Estimated by a model fitted to DFT

surrogate r2SCAN+rVV10 run on C2/c LiTa3O8 (110) grown on Pm-3m BaSnO3 (110) finished: ideal work of separation (W_sep) = 1.1 J/m2
surrogate r2SCAN+rVV10 run on P6422 TaSi2 (0001) grown on Cmce KO (111) (remark: this method failed a lab check: work of separation) finished: ideal work of separation (W_sep) = 2.3 J/m2
surrogate r2SCAN+rVV10 run on P-3m1 Ti2O (01-11) grown on Fm-3m NbC (100) finished: ideal work of separation (W_sep) = 3 J/m2
surrogate r2SCAN+rVV10 run on P21/m ZrTe3(001) on I41/a BaMoO4(001) (remark: this method failed a lab check: work of separation) finished: ideal work of separation (W_sep) = 0.3 J/m2
surrogate r2SCAN+rVV10 run on P63/mmc Tc (10-10) grown on F-43m ZnS (100) (remark: this method failed a lab check: work of separation) finished: ideal work of separation (W_sep) = 2.5 J/m2
surrogate r2SCAN+rVV10 run on P4/mmm NbRu (101) grown on C2221 Y3TaO7 (100) (remark: this method failed a lab check: work of separation) finished: ideal work of separation (W_sep) = 1.9 J/m2
surrogate r2SCAN+rVV10 run on Pnma IrSi (101) grown on P6/mmm ScB2 (10-11) finished: ideal work of separation (W_sep) = 3.4 J/m2
surrogate r2SCAN+rVV10 run on Cr(110) on Co-ended CoSi(111) (FeSi structure) (remark: this method has passed no lab check, and failed one on pairs that react) finished: separation work = 3.8 J/m2
surrogate r2SCAN+rVV10 run on P6/mmm NdGa2(0001) on P63/mmc WSe2(0001) (remark: this method failed a lab check: work of separation) finished: ideal work of separation (W_sep) = 1.1 J/m2
surrogate r2SCAN+rVV10 run on Pnma SrNbO3 (010) grown on Pm-3m SrTiO3 (110) (remark: this method failed a lab check: work of separation) finished: ideal work of separation (W_sep) = 1.7 J/m2
surrogate r2SCAN+rVV10 run on Ni(001) on OsO2(110) (rutile structure) (remark: this method has passed no lab check, and failed one on pairs that react) finished: separation work = 2.8 J/m2
surrogate r2SCAN+rVV10 run on P4/nmm TaMoN(001) on Fm-3m ZrN(100) finished: ideal work of separation (W_sep) = 1.6 J/m2
surrogate r2SCAN+rVV10 run on Cmcm VB (010) grown on P4/mmm MnPt (101) finished: ideal work of separation (W_sep) = 4.5 J/m2
surrogate r2SCAN+rVV10 run on P6/mmm YCo5 (11-21) grown on R-3m KBiS2 (10-14) (remark: this method failed a lab check: work of separation) finished: ideal work of separation (W_sep) = 2.2 J/m2
surrogate r2SCAN+rVV10 run on La (111) on top of anatase-type TiO2 (101) (remark: this method failed a lab check: a work of adhesion's change between two substrates) finished: separation work = 2 J/m2
surrogate r2SCAN+rVV10 run on P-421m BaS3 (101) grown on I-42d CuInSe2 (101) finished: ideal work of separation (W_sep) = 0.5 J/m2